Estimated by a model fitted to DFT

YOF [R-3m], Ca migration by the interstitial mechanism, rhombohedral, charge +2
functional: surrogate r²SCAN
migration barrier: 1.94 eV